Rough figures, taken from calculations and perturbed at random

According to approximate hybrid DFT (HSE06), a vacancy–sulfur defect pair (V(Hf)–S(O)) in monoclinic hafnium dioxide (remark: S_O–v_Hf can rearrange into a lower defect; the host may rearrange around v_Hf(-2)) has a binding energy (positive if they attract) (S_O(0) + v_Hf(-2) → S_O–v_Hf(-2)) of 5.1 eV.